# Neural-network predictions for materials that may not exist (not first-principles results)

## ScCoZn3 (P21/m)
ML-DFT (r2SCAN) results
room-temperature resistivity: 48 uOhm cm

## yttrium scandium telluride YSc3Te6 (P2_1/m), (30-1) facet
ML-r2SCAN+rVV10 results
ionization potential: 5.37 eV

## NbVMn intermetallic (Imma), (031) facet
ML-DFT (r2SCAN) results
surface energy: 2.72 J/m2

## Y9Ti3Co2Si24Ge6(100) slab (Pmm2)
ML-DFT (LDA) results
surface energy: 1.48 J/m2

## a-Al2O3 with a crystalline Hf3AlC4 overlayer
ML-DFT (r2SCAN) results
remark: a learned potential made the glass; this method failed a lab check
effective work function (EWF): 3.65 eV

## Al4GeSb2Te (I-42m), neutral point defect V_Ge, Ge-rich
ML-r2SCAN+rVV10 results
ΔE_f: 3.28 eV

## titanium monoantimonide(11-20) slab (P6_3/mmc)
ML-DFT (r2SCAN) results
surface energy: 1.15 J/m2

## Ba6PSe2Cl3 (P4mm)
ML-r2SCAN+rVV10 results
formation energy: -2.24 eV atom⁻¹

## ScAl5Ca6 (Cmmm)
ML-DFT (r2SCAN) results
formation energy: -0.22 eV atom⁻¹

## yttrium oxyselenide (P-3m1), point defect V_O
ML-DD-RSH-CAM results
remark: further charges may be stable
trap level E_t − E_v (0/1-): 3.44 eV

## amorphous SiO2/HfO2 interface modified by an oxide layer of 75 at.% La and 25 at.% Zn on a cation basis
ML-DFT (r2SCAN) results
remark: a learned potential made the glass; this method failed a lab check; the HfO2 is largely crystalline
V_t shift: -0.599 V

## non-crystalline HfO2-GeO2 (molar ratio 73:27)
ML-r2SCAN+rVV10 results
remark: a learned potential made the glass
mass density: 8.03 g cm⁻³